Estimates for ideal, clean interfaces

P6/mmm NbB2(11-20) on P6/mmm AlB2(10-11); estimated r²SCAN+rVV10; work of separation per unit area: 2.78 J/m2